Estimates, from a fitted model

Columns: ML-estimated second-order elastic constant C12 [GPa]; ML-estimated average volume per atom [Å³]; ML-estimated incompressibility [GPa]; ML-estimated Debye temperature [kelvin]
VGaO4 = 90, 11.9, 111, 514
Fm-3m Pd0.95In0.05 = 160, 15.1, 185, 271
BaFe2B2C = 67, 12.8, 127, 460
C0.99B0.01 = 130, 5.8, 425, 2090
Pm-3m FeBi = 53, 20, 61, 199
LaBr6 = 8, 36, 11.2, 123
Ti0.04B1.97Pt0.96 = 190, 9.6, 273, 407
ErMoAu = 100, 19.6, 137, 249
Li0.05K0.95 = 3.3, 71, 3.54, 94.1
ZrAu3 = 130, 17.7, 156, 224
Mn0.86Ni0.14 = 67, 12.9, 101, 418
CrRhAg2 = 110, 15.6, 128, 270
La2TiPt2 = 70, 23, 85, 178
Sr2Be6Cr2Ru3O20 = 80, 11.5, 105, 474
SeF6 = 3.4, 14.8, 6.9, 152
SBr2 = 4.9, 31, 9.5, 126
NiBr = 30, 21, 26.5, 177
CrRhIr = 170, 13.5, 259, 453
YbAl0.6Be2.4 = 29, 14.4, 84, 443
K4Sr3FeF12 = 28, 17.1, 51, 340
Ti4MnFeNiZnO12 = 150, 10.6, 182, 557
Cu0.98Au0.02 = 120, 11.9, 142, 336
Ce0.17Gd0.83 = 23, 33, 33.5, 162
W0.4Mo0.6C = 230, 10.3, 380, 716
Mg0.97Al0.03O2H2 = 43, 8.2, 41.6, 589
Ce0.8Eu0.2O1.925 = 110, 13.5, 187, 426
minrecordite (CaZn(CO3)2) = 80, 10.6, 100, 516
SrCl1.99I0.01 = 18, 28, 34.9, 242
SrCu2Sn = 45, 22, 55, 241
Sr6ZrO8 = 52, 16.7, 94, 427
CoO0.9494S0.0606 = 130, 9.9, 171, 486
DyVS4 = 26, 22, 60, 268